Estimates from a network trained on simulations for real and hypothetical materials (not calculations):

[ML-r2SCAN+rVV10] Fm-3m LaSe(100) on Pca21 ZrO2(100): interface dipole = -1.47 eV
[ML-r2SCAN+rVV10] monoclinic barium thallium lead sulfide (BaTl₂PbS₃) (space group P2₁/c): density = 6.93 g/cm³